ML estimates for real and hypothetical materials:

Cu$_3$TeS$_2$ (space group No. 12) was studied in ML-r²SCAN, where its Drude plasma energy ħΩ_p equals 3.1 eV.